## gadolinium ruthenium oxide Gd<sub>5</sub>Ru<sub>2</sub>O<sub>12</sub> (C2/m, No. 12)
ML-DFT (r2SCAN) results
estimated band gap: 1.01 eV

## strontium hafnium titanium oxide Sr<sub>2</sub>HfTi<sub>2</sub>O<sub>8</sub> (R3m, No. 160)
ML-DFT (r2SCAN) results
estimated band gap: 2.98 eV

## CaYPd<sub>6</sub> intermetallic (I422, No. 97)
ML-DFT (r2SCAN) results
estimated band gap: 0.00 eV

## calcium cadmium silver oxide CaCdAg<sub>2</sub>O<sub>3</sub> (P6/mmm, No. 191)
ML-DFT (r2SCAN) results
estimated band gap: 0.51 eV